Machine-learning estimates, not calculations

| crystal | symmetry | case | method | remark | result |
|---|---|---|---|---|---|
| beta-Ga2O3 | C2/m | N interstitial paired with the Mn-on-Ga substitution at nearest-neighbour distance | ML-HSE06 | shallow levels aren't counted | 0/-1 charge-state transition energy above the VBM 2.75 eV |
| MgO | Fm-3m | In_Mg substitutional defect and substitutional Ga on the Mg site side by side | ML-HSE06 | shallow levels aren't counted | location of ε(+2/0) above the valence band edge 5.19 eV |
| α-quartz SiO2 | - | vacancy on the O sublattice paired with Sn substituting for Si at nearest-neighbour distance | ML-predicted HSE06 | shallow levels aren't counted | +2/0 thermodynamic level (from VBM) 2.13 eV |
| zinc-blende InP | F-43m | Cr interstitial and substitutional P on the In site side by side | ML-HSE06 | shallow levels aren't counted | thermodynamic +2/+1 level above the valence band 0.79 eV |
| zircon (ZrSiO4) | - | nearest-neighbour pair of Br on the O sublattice and one C atom in an interstitial position | estimated HSE06 | shallow levels aren't counted | (+1/0) level measured from the valence band maximum 3.96 eV |
| cubic Sc2O3 | Ia-3 | nearest-neighbour pair of the Al-on-Sc substitution and one Sb atom in place of a host Sc atom | ML-HSE06 | shallow levels aren't counted | transition level above valence band (0/-2) 5.01 eV |
| zinc-blende SiGe | F-43m | N-on-Si substitution as a nearest neighbour of a single S atom replacing Ge, an ordered alloy | surrogate HSE06 | shallow levels aren't counted | +1/0 thermodynamic level (from VBM) 0.94 eV |
| cuprite (Cu2O) | - | Sc on Cu's site next to W on Cu's site | ML-estimated HSE06 | shallow levels aren't counted | +1/0 level relative to the VBM 1.63 eV |
| m-HfO2 | - | nearest-neighbour configuration of one Li atom in an interstitial position and an interstitial Co atom | ML-predicted HSE06 | shallow levels aren't counted | transition level above valence band (+2/+1) 3.88 eV |
| bixbyite Y2O3 | - | Ge_Y-Ni_i pair | estimated HSE06 | shallow levels aren't counted | energy of the +1/-1 transition above the valence band top 3.65 eV |
| rutile GeO2 | - | Al on the Ge site paired with C in place of one O atom | surrogate HSE06 | shallow levels aren't counted | transition level above valence band (+5/+3) 1.18 eV |
| wurtzite GaN | P63mc | complex of tungsten on the gallium site and an extra, interstitial gallium atom | ML-HSE06 | shallow levels aren't counted | transition level above valence band (+3/+2) 1.7 eV |